Estimates only: a machine-learned model predicted what each named method would give, and no value below is a calculation or measurement. Some random noise has been added.

The entry for the Bi(0001)/β-gallia-type Ga2O3(100) interface after the addition of Si at an areal density of 9.5 nm^-2 (remark: this method failed a lab check: a work of adhesion's change between two substrates) records the ML-estimated r2SCAN+rVV10 film-substrate work of separation (including relaxation, with the impurity remaining on the surface where it is more stable) as 0.5 J/m².
For Ag(111) on baddeleyite-type ZrO2(-111) with 4.5 atoms/nm² of F between them (remark: this method failed a lab check: a work of adhesion's change between two substrates), ML-estimated r2SCAN+rVV10 gives the relaxed work of separation as about 1.3 J/m2.
Q: What is the ML-estimated r2SCAN relaxed work of separation for Ag(001) on HfC(001) (rock salt structure) with 2.8 O atoms per square nanometre between them (remark: not checked against measurements)? A: 0.77 J/m².
Using ML-estimated r2SCAN+rVV10, we find that the relaxed work of separation (impurity left on the energetically preferred surface) for a layer of Al3Sc(111) on a substrate of VSi-ended V3Si(001) (A15 structure) with 10.7 F atoms per square nanometre sandwiched between them (remark: this method has passed no lab check, and failed one on pairs that react) is 1.1 J/m².
Based on ML-estimated r2SCAN+rVV10, the relaxed separation work (lower of the values for leaving the impurity on the film or on the substrate) for Sn(100) on rhombohedral trifluoride-type AlF3(01-12) with 13.5 atoms of P per square nanometre where the two meet (remark: this method failed a lab check: a work of adhesion's change between two substrates) is estimated at 0.0 J/m2.
If ML-estimated r2SCAN+rVV10 is used for the In(101)-on-Hf-ended SrHfO3(101) (orthorhombic perovskite structure) interface carrying S impurities at 8.3e14 cm⁻² (remark: this method failed a lab check: a work of adhesion's change between two substrates), the resulting film-substrate work of separation (including relaxation, with the impurity remaining on the surface where it is more stable) is about 1.01 J/m2.
Method: ML-estimated r2SCAN; property: relaxed separation work (lower of the values for leaving the impurity on the film or on the substrate); structure: the NiAl(110)/Ta-ended Ta2B(001) (CuAl2 structure) boundary decorated with Zr at 3.7 atoms per nm² (remark: not checked against measurements); value: 2.0 J/m².
We consider CuAu(101) on C49-type TiSi2(010) with 0.20 ML of Ti trapped beneath the film (remark: not checked against measurements), for which the ML-estimated r2SCAN interfacial work of separation is 2.53 J/m2.
The ML-estimated r2SCAN result for the work of separation after relaxation of Mo(110) deposited over 13.2 atoms of Mn per square nanometre on NbB(010) (CrB structure) (remark: not checked against measurements) is 5.3 J/m2.
The ML-estimated r2SCAN+rVV10 prediction for the relaxed interfacial work of separation of an interface holding O at 4.0 atoms per nm² between Nb(110) and Nb2O5(111) (B-type pentoxide structure) (remark: this method failed a lab check: a work of adhesion's change between two substrates) is 1.7 J/m².
For the Sn(100)/rock salt-type TiN(001) interface after the addition of 5.6 atoms of B per square nanometre (remark: not checked against measurements), the film-substrate work of separation (including relaxation, with the impurity remaining on the surface where it is more stable) at the ML-estimated r2SCAN level of theory is about 1.01 J/m2.
The predicted interfacial work of separation (both surfaces relaxed, impurity retained by the one that binds it more strongly) for the interface between Ir(111) and Pt-ended delafossite-type PtCoO2(0001) containing Al impurities at 2.1e14 cm⁻² (remark: this method has passed no lab check, and failed one on pairs that react), using ML-estimated r2SCAN+rVV10, is 4.9 J/m².
If ML-estimated r2SCAN is used for the interface between In(101) and NaF(001) (rock salt structure) containing a sheet density of 1.3e15 F atoms per cm² (remark: not checked against measurements), the resulting relaxed adhesion energy (work per area to split the interface, minimized over which surface keeps the impurity) is 0.5 J/m².
Within ML-estimated r2SCAN, the work of separation (relaxed separated slabs minus the joined interface, per unit area, with the impurity on its preferred side) for Au(001) on C-ended WC(0001) (tungsten carbide structure) with 0.55 ML of Cl where the two meet (remark: not checked against measurements) comes to 0.5 J/m².
